These calculated values have been blurred a little, so none is exact

Calculations on Hf substituting for Si in the first coordination shell of the N_O substitutional defect in alpha-quartz SiO2 in P3221 with approximate HSE06 yield a +1/0 ionization level above the VBM of 1.34 eV.
Calculations on substitutional O on the S site adjacent to one Ti atom in place of a host Mo atom in bulk 2H-MoS2 with approximate HSE06 yield a binding energy (positive if they attract) (Fermi level at the conduction band's bottom) of 0.44 eV.
With approximate HSE06, we obtain for a V_Sc vacancy beside a Si_Sc substitution in bixbyite Sc2O3 (remark: the host may rearrange around Si_Sc–v_Sc(+3); the host may rearrange around Si_Sc–v_Sc(+2)) a +3/+2 ionization level above the VBM of 0.43 eV.
Calculations on a complex of Cd on the Ga site and a Ga vacancy in zinc-blende GaP in F-43m with approximate HSE06 (remark: Cd_Ga–v_Ga(0) can rearrange into a lower defect; the host may rearrange around Cd_Ga–v_Ga(0); Cd_Ga–v_Ga can rearrange into a lower defect; v_Ga can rearrange into a lower defect) yield a binding energy (positive if they attract) (between neutral defects) of 1.95 eV.